- VTi4C5 in P31m: ML-r²SCAN estimated energy band gap 0.00 eV
- FeTi3Ba4Cs2F22 in I-4m2: ML-r2SCAN+U estimated energy band gap 1.74 eV
- NbGe4As3O4 in R-3m: ML-r²SCAN estimated energy band gap 0.46 eV
- C24S8 in Cmc21: ML-r2SCAN+rVV10 estimated energy band gap 1.34 eV
- Au11CuBa in P4/mbm: ML-r²SCAN estimated energy band gap 0.00 eV
- PtCr2As2 in Cmcm: ML-r2SCAN+rVV10 estimated energy band gap 0.00 eV
- WGa2CdCa3O10 in P21: ML-r²SCAN estimated energy band gap 3.17 eV
- Ag10Bi5Pt2Au3 in P4/m: ML-r²SCAN estimated energy band gap 0.00 eV
- AuLaBa in P-62m: ML-r²SCAN estimated energy band gap 0.00 eV
- Nb2AgTe4 in P3m1: ML-r2SCAN+rVV10 estimated energy band gap 0.00 eV
- Mg3La5K3Te13 in I4/mmm: ML-r2SCAN+rVV10 estimated energy band gap 0.00 eV
- V31LuS31H in I4mm: ML-r²SCAN estimated energy band gap 0.00 eV
- PIrSe4 in P1: ML-r2SCAN+rVV10 estimated energy band gap 1.00 eV
- Fe7Si2Ge2O16 in P1: ML-r2SCAN+U estimated energy band gap 1.19 eV
- C14H14CdN2O5S2 in C2/c: ML-r2SCAN+rVV10 estimated energy band gap 3.10 eV
- Sr2GaVO6 in R3: ML-r²SCAN estimated energy band gap 2.13 eV